Surrogate-model predictions

ML-estimated r2SCAN+rVV10 gives niobium digermanide (0001) [P6222] covered by thorium mononitride (100) [Fm-3m] a W_sep of 2.4 J/m^2.
ML-estimated r2SCAN+rVV10 gives strontium sulfide (100) [Fm-3m] covered by boron subphosphide (10-11) [R-3m] a W_sep of 0.7 J/m^2.
ML-estimated r2SCAN+rVV10 predicts that C2/m Ti8Se3(20-1) on P-1 Fe3Al2Si3(001) (remark: this method failed a lab check: work of separation) has a W_sep of 3.9 J/m^2.
ML-estimated r2SCAN+rVV10 predicts that a CuZn (110) coating on molybdenum disilicide-structured tungsten disilicide (110) (remark: this method has passed no lab check, and failed one on pairs that react) has a W_sep of 2.9 J/m^2.
ML-estimated r2SCAN+rVV10 gives magnesium germanium phosphide (110) [I-42d] covered by tungsten (110) [Im-3m] (remark: this method failed a lab check: work of separation) a W_sep of 3 J/m^2.
ML-estimated r2SCAN+rVV10 predicts that cobalt (110) [Fm-3m] covered by V6Si5 (010) [Ibam] has a W_sep of 4.6 J/m^2.
ML-estimated r2SCAN+rVV10 gives zinc gallate (100) [Fd-3m] covered by tungsten carbide (10-10) [P-6m2] (remark: this method failed a lab check: work of separation) a W_sep of 1.8 J/m^2.
ML-estimated r2SCAN+rVV10 predicts that lanthanum aluminate (11-20) [R-3c] covered by YMg (110) [Pm-3m] (remark: this method failed a lab check: work of separation) has a W_sep of 2.4 J/m^2.
ML-estimated r2SCAN+rVV10 gives Nb4O5 (201) [P42/nmc] covered by nickel disilicide (111) [Fm-3m] a W_sep of 1.7 J/m^2.
ML-estimated r2SCAN+rVV10 gives cesium lead chloride (110) [Pm-3m] covered by NiMnSb (110) [F-43m] (remark: this method failed a lab check: work of separation) a W_sep of 0.9 J/m^2.
ML-estimated r2SCAN+rVV10 predicts that P21/m HfTe3(001) on Im-3m Cr(100) has a W_sep of 1.4 J/m^2.
ML-estimated r2SCAN+rVV10 predicts that dimolybdenum carbide (101) [Pbcn] covered by platinum silicide (100) [Pnma] has a W_sep of 4.1 J/m^2.